Calculated results with some random noise added

Hf0.5Zr0.5O2 in hafnia's polar orthorhombic form, with Hf and Zr in alternate (001) planes, F_O-Si_Hf complex by approximate HSE06 -> binding energy (positive if they attract) (Fermi level at mid-gap) 0.75 eV
silicon, complex of a Ga_Si substitution and Sn replacing a Si atom by approximate HSE06 -> complex binding energy, Ga_Si(-1) + Sn_Si(0) + h⁺ → Ga_Si–Sn_Si(0) 0.34 eV
wurtzite ZnO, complex of Na in place of one Zn atom and a S atom occupying an O site by approximate HSE06 (remark: a level of Na_Zn may be missing; the host may rearrange around S_O(+2)) -> binding energy for Na_Zn(-1) + S_O(+2) + 2 h⁺ → Na_Zn–S_O(+3) 2.9 eV
monoclinic HfO2 (P21/c), Nb_Hf-S_O complex by approximate HSE06 (remark: a level of Nb_Hf–S_O may be missing) -> binding energy associated with Nb_Hf(-1) + S_O(0) → Nb_Hf–S_O(-1) 0.4 eV
CaF2 (Fm-3m), nearest-neighbor pair of lanthanum in place of one calcium atom and lanthanum replacing a calcium atom by approximate HSE06 (remark: the host may rearrange around La_Ca–La_Ca(-2); the host may rearrange around La_Ca(-1)) -> pair binding energy (La_Ca(-1) + La_Ca(-1) → La_Ca–La_Ca(-2)) 1.15 eV
β-Ga2O3, single Zr atom replacing Ga and C at a site normally held by O side by side by approximate HSE06 -> binding energy of the complex formed via C_O(0) + Zr_Ga(+1) → C_O–Zr_Ga(+1) -0.3 eV
α-quartz SiO2 (P3221), C on the O sublattice in the first coordination shell of B at a site normally held by Si by approximate HSE06 (remark: B_Si–C_O(+3) may not be converged; the host may rearrange around B_Si–C_O(+3)) -> fixed-charge binding energy for B_Si(+1) + C_O(+2) → B_Si–C_O(+3) 6.14 eV
α-Al2O3, germanium replacing an aluminum atom next to titanium on the aluminum site by approximate HSE06 -> binding energy (positive if they attract) (Ge_Al(+1) + Ti_Al(0) → Ge_Al–Ti_Al(+1)) 0.09 eV
monoclinic ZrO2, substitutional aluminum on the zirconium sublattice next to yttrium substituting for zirconium by approximate HSE06 (remark: the host may rearrange around Al_Zr–Y_Zr(0)) -> binding energy (positive if they attract) (between neutral defects) 1.8 eV
orthorhombic Si2N2O, O-on-N substitution next to F on the O sublattice by approximate HSE06 -> binding energy (positive if they attract) (F_O(+1) + O_N(+1) → F_O–O_N(+2)) -0.92 eV
cubic Y2O3, substitutional Ge on the Y site paired with an extra H atom between lattice sites at nearest-neighbour distance by approximate HSE06 -> binding energy with the Fermi level at mid-gap 0.78 eV
wurtzite GaN (P63mc), Sc on the Ga site paired with Zn replacing a Ga atom by approximate HSE06 -> binding energy (positive if they attract) (Sc_Ga(0) + Zn_Ga(-1) → Sc_Ga–Zn_Ga(-1)) -0.2 eV
hafnon, HfSiO4, Y_Hf-Y_Hf complex by approximate HSE06 -> binding energy (positive if they attract) (Fermi level at the conduction band's bottom) -0.5 eV
MgO (Fm-3m), nearest-neighbour pair of the Al-on-Mg substitution and an extra H atom between lattice sites by approximate HSE06 -> binding energy for all-neutral constituents 3.11 eV
crystalline InGaZnO4, with Ga and Zn ordered in rows, Li_Zn-W_In complex by approximate HSE06 -> binding energy (attraction positive) for Li_Zn(-1) + W_In(+2) → Li_Zn–W_In(+1) 0.88 eV
β-Si3N4, O atom occupying a N site paired with an O atom at an interstitial site by approximate HSE06 (remark: the host may rearrange around O_N(0)) -> neutral-state association energy 3.65 eV
wurtzite AlN, first-neighbour pair formed by the B-on-Al substitution and the Al vacancy by approximate HSE06 (remark: B_Al–v_Al can rearrange into a lower defect; v_Al can rearrange into a lower defect) -> binding energy for B_Al(0) + v_Al(-1) → B_Al–v_Al(-1) 0.18 eV